Estimated by a model fitted to DFT

bcc W (110) on a NbP (101) substrate
functional: surrogate r²SCAN+rVV10
work of separation: 4.5 J/m²

R-3c Ni3C(11-23) on Pm-3m CoAl(110)
functional: surrogate r²SCAN+rVV10
work of separation: 4.2 J/m²

Im-3m V(110) on I4/mmm Ba2SnO4(001)
functional: surrogate r²SCAN+rVV10
remark: this method failed a lab check: work of separation
work of separation: 1.2 J/m²

Ti3AlC (111) on a WC (10-11) substrate
functional: surrogate r²SCAN+rVV10
work of separation: 4.8 J/m²

trigonal Si3N4 (10-10) on a GaP (110) substrate
functional: surrogate r²SCAN+rVV10
work of separation: 1.9 J/m²

YTaO4 (010) on a Bi2Te3 (0001) substrate
functional: surrogate r²SCAN+rVV10
work of separation: 0.3 J/m²

film of Ta (110) on MgB2 (10−11)
functional: surrogate r²SCAN+rVV10
remark: this method has passed no lab check, and failed one on pairs that react
work of separation: 4.1 J/m²

Ta2B (101) on a LaTaO4 (001) substrate
functional: surrogate r²SCAN+rVV10
remark: this method failed a lab check: work of separation
work of separation: 2.5 J/m²